# A fitted model's guesses for known or invented materials

We ran ML-r2SCAN on Ba2IrCu3Sb4 (P-4m2) and found that its cohesive energy is 3.82 eV/atom.
When YTmSe3 (Pnma) is calculated with ML-r2SCAN, the cohesive energy is 5.36 eV/atom.
When Hf9Zr8Ti3Cu8O4 (I-4) is calculated with ML-r2SCAN, the cohesive energy is 5.90 eV/atom.
We ran ML-r2SCAN on Sc3Ru4Ge4 (Pm-3m) and found that its cohesive energy is 5.50 eV/atom.